A fitted model's guesses for real and hypothetical materials (not first-principles results):

Crystal; Symmetry; Case; Method; Remark; Result
YCsO2; P21/c; -; ML-r²SCAN, quasi-harmonic to first order; -; r²SCAN orientation-averaged coefficient of linear thermal expansion at 300 K 10.5 10⁻⁶/K
Al0.375In0.625As/CdSe on a (110) InAs0.6875P0.3125 substrate; -; -; ML-HSE06 + spin-orbit coupling; this method failed a lab check; valence band offset E_v(In0.625Al0.375As) − E_v(CdSe) 0.66 eV
Ag2VO2(SbO4); P-1; (001) surface, from the bulk band edges; ML-r²SCAN; -; ionization potential (IP) 6.60 eV
cesium lithium aluminum hydride Cs2LiAlH6; No. 166; Al_{i}; ML-DD-RSH-CAM; further charges may be stable; acceptor ionization energy (0/1-) 4.22 eV